Surrogate-model predictions

ML-r²SCAN+rVV10 run on P4/mmm NbIr(110) on Fm-3m Pb(111) finished: work per unit area to separate the interface into two free surfaces = 2.52 J/m^2
ML-r²SCAN+rVV10 run on Pb(001) on Si-ended RuSi(111) (caesium chloride structure) (remark: this method has passed no lab check, and failed one on pairs that react) finished: reversible work per unit area to separate the interface into two free surfaces = 1.36 J/m^2
ML-r²SCAN+rVV10 run on zircon GdVO4(100) covered by cubic YH2(111) (remark: this method failed a lab check: work of separation) finished: work per unit area to separate the interface into two free surfaces = 1.38 J/m^2
ML-r²SCAN+rVV10 run on B3 BeTe(110) covered by rhombohedral Sr2NBr(10-14) finished: work per unit area to separate the interface into two free surfaces = 0.42 J/m^2
ML-r²SCAN+rVV10 run on β-DyH2(111) covered by B2 ThTe(111) finished: work per unit area to separate the interface into two free surfaces = 1.3 J/m^2
ML-r²SCAN+rVV10 run on 3C-Ag(100) covered by Pu2C3-type Y2C3(100) finished: work per unit area to separate the interface into two free surfaces = 1.59 J/m^2
ML-r²SCAN+rVV10 run on R-3m Pt3Te4(0001) on P63/mmc Ta2AlC(0001) finished: work per unit area to separate the interface into two free surfaces = 2.32 J/m^2
ML-r²SCAN+rVV10 run on monoclinic As2Te3(001) covered by orthorhombic CuSbS2(001) finished: work per unit area to separate the interface into two free surfaces = 0.35 J/m^2
ML-r²SCAN+rVV10 run on Ce(111) in contact with MnP-type NiSi(111) (remark: this method has passed no lab check, and failed one on pairs that react) finished: reversible work per unit area to separate the interface into two free surfaces = 3.21 J/m^2
ML-r²SCAN+rVV10 run on P4/nmm TmOI(001) on P-3m1 MgO2H2(0001) finished: work per unit area to separate the interface into two free surfaces = 0.21 J/m^2
ML-r²SCAN+rVV10 run on cubic Mg2Si(111) covered by trigonal SrGeTeO6(11-22) finished: work per unit area to separate the interface into two free surfaces = 2.05 J/m^2
ML-r²SCAN+rVV10 run on P42/mnm TaO2(100) on Fm-3m YSe(100) finished: work per unit area to separate the interface into two free surfaces = 1.17 J/m^2
ML-r²SCAN+rVV10 run on rhombohedral GeTe(11-20) covered by cubic CoSi2(110) (remark: this method failed a lab check: work of separation) finished: work per unit area to separate the interface into two free surfaces = 1.43 J/m^2
ML-r²SCAN+rVV10 run on P63/mmc Ru(0001) on P-3m1 La2O3(01-11) (remark: this method failed a lab check: work of separation) finished: work per unit area to separate the interface into two free surfaces = 1.43 J/m^2
ML-r²SCAN+rVV10 run on Sn(100) on NaF(001) (rock salt structure) (remark: this method failed a lab check: a work of adhesion's change between two substrates) finished: reversible work per unit area to separate the interface into two free surfaces = 0.25 J/m^2
ML-r²SCAN+rVV10 run on P63/mmc Ti2AlC(0001) on Fd-3m Pd13Te3(111) finished: work per unit area to separate the interface into two free surfaces = 4.35 J/m^2
ML-r²SCAN+rVV10 run on Na(110) in contact with SiO2(101) (α-cristobalite type) (remark: this method failed a lab check: a work of adhesion's change between two substrates) finished: reversible work per unit area to separate the interface into two free surfaces = 0.35 J/m^2
ML-r²SCAN+rVV10 run on body-centered cubic Nb(100) covered by cubic Nb3Sn(100) finished: work per unit area to separate the interface into two free surfaces = 4.23 J/m^2
ML-r²SCAN+rVV10 run on orthorhombic VB(010) covered by orthorhombic ScSi(010) finished: work per unit area to separate the interface into two free surfaces = 3.16 J/m^2
ML-r²SCAN+rVV10 run on tetragonal ZrS(001) covered by cubic ZrN(100) finished: work per unit area to separate the interface into two free surfaces = 1.16 J/m^2
ML-r²SCAN+rVV10 run on rutile-type RuO2(100) covered by cubic BaNbO3(100) finished: work per unit area to separate the interface into two free surfaces = 2.94 J/m^2
ML-r²SCAN+rVV10 run on bct In(110) covered by orthorhombic MoP2(111) finished: work per unit area to separate the interface into two free surfaces = 1.5 J/m^2
ML-r²SCAN+rVV10 run on monoclinic Ta6S(001) covered by TaN(11-20) (P-6m2) finished: work per unit area to separate the interface into two free surfaces = 4.7 J/m^2
ML-r²SCAN+rVV10 run on cubic BAs(111)B covered by cubic Si(111) finished: work per unit area to separate the interface into two free surfaces = 2.38 J/m^2